Estimates, from a fitted model

# ML-estimated lattice thermal conductivity [W/(m K)]; ML-estimated room-temperature thermal conductivity [W/m·K]
KLaSiS4, 1.1, 1.18
RuSe2Te, 5.3, 3.37
ZnBiSO, 2.0, 1.44
Ag2K2S4Si, 0.52, 0.55
Rb6Al2InGa2Sb7, 0.77, 1.00
Ca3.87Ho0.13Bi3, 0.9, 0.76
PdRuO6, 6.1, 6.0
W2SnB2, 12, 24.1
Nb0.833V0.017CoSb (F-43m), 4.0, 6.5
Cs3NaMnAsP, 0.58, 0.68
GeBiSe3, 1.1, 0.91
Rb0.9K0.1Fe2Se3, 1.4, 1.90
GaNb4Te8, 2.0, 1.31
CsMgP, 2.4, 2.66
CdSnSb2, 2.7, 3.41
Ba3Li2CoP2S10, 1.2, 1.11